CdMgGe2AsP3 (space group P1), (31-3) surface by ML-r²SCAN → surface energy 0.75 J/m2
single-layer PdS2 contacted by Zn(10-10) by ML-r2SCAN+rVV10 → energy per unit area to separate the interface into unrelaxed slabs 0.44 J/m2
As in Rh at 500 K by ML-r²SCAN → ΔG_seg at grain boundaries -0.89 eV
Rb3DyNb2O8 (space group P-3m1) by ML-HSE → ΔHf -2.67 eV atom⁻¹
Tb(10-10)/Mg3Sb2(0001) interface, coincidence cell 2 by ML-r2SCAN+rVV10 (remark: this method failed a lab check) → interfacial work of separation 1.67 J/m2
Fm-3m NaCl(100) on Pmn21 Cu2CdSiS4(010) by ML-r2SCAN+rVV10 (remark: this method failed a lab check) → interfacial work of separation 0.27 J/m2
K2LaO2 (space group P-3m1), (0001) surface by ML-r²SCAN → work function φ 3.05 eV
ordered Ga0.25Al1.75O3 (space group R-3), Pd(Ga) by ML-r2SCAN with HSE06 band edges (remark: further charges may be stable) → (1−/0) CTL above the VBM 4.71 eV
Cs3Tl2Cu5Si3Ge2S15 (space group P-1) by ML-r²SCAN → electronic dielectric permittivity εel (r2SCAN meta-GGA) 5.22
SrIO4 (space group P-1), Sr migration by the vacancy mechanism, charge: 2, path: the easiest by ML-r2SCAN on a learned potential's paths → migration barrier 1.47 eV
HfPd electrode on Al2O3 by ML-r²SCAN (remark: a learned potential made the glass; this method failed a lab check) → effective workfunction Φ_eff 3.89 eV
Ta9As2S6 (space group P-62m), (11-21) surface by ML-r²SCAN → r2SCAN Ead(CH3) -0.33 eV
GeB2O4 (space group Ama2) by ML-HSE → estimated band gap 5.45 eV
DyBi2O4I (space group P4/mmm), Sn(Bi) by ML-HSE (remark: further charges may be stable; 4f levels left out) → (0/1+) CTL above the VBM 0.86 eV
ZrTi2Ge (space group I-4), (301) surface by ML-r²SCAN → work function φ 3.70 eV
amorphous Ge43As24Se33 by ML-r²SCAN (remark: a learned potential made the glass) → low-frequency dielectric constant 19.2